Estimates, from a fitted model

# ML-estimated band gap energy [eV]; ML-estimated polycrystalline shear modulus [gigapascals]; ML-estimated average atomic volume [Å³/atom]
Li6Te5AsI is 1.2, 9.2, 27
rhombohedral KSmSe2 (#166) is 3.0, 23.4, 30
Fe2Si0.21Ge0.79Se4 is 0.75, 20.7, 22
KZn2InBr2S3 is 3.4, 12.0, 27
Y2V2NiGeO10 is 2.0, 64, 11.8
orthorhombic K2POS4 (#70) is 3.2, 8.3, 25
PSCl is 3.1, 7.6, 25
CsYTe2 is 2.5, 17.3, 39
cubic Sn0.04Pb0.96Se (#225) is 0.17, 26.5, 29
La2MnSe2O1.7Cu0.3 is 1.6, 37.4, 20
Sr2MnSn2Se6O is 1.9, 16.2, 27
Pb2AuF7 is 3.0, 14.6, 15.9
Rb2TaAgSe4 is 2.3, 6.8, 33
Ga1.1Sb0.9Se0.006 is 0.61, 31.6, 28
Pr5Eu2Br9 is 0.9, 13.6, 33
tetragonal Rb1.54Cu1.85Ti6.15O16 (#87) is 2.1, 58, 12.1